Estimates for ideal, clean interfaces

Within ML-r2SCAN+rVV10, a HfTe3(001)/Pr2O2Te(101) junction (remark: this method failed a lab check: work of separation) is found to have a separation work of 0.55 J m-2.
an AlTi4N3(0001)/Pt2Ge(10-11) junction was studied in ML-r2SCAN+rVV10, where its separation work equals 5.08 J m-2.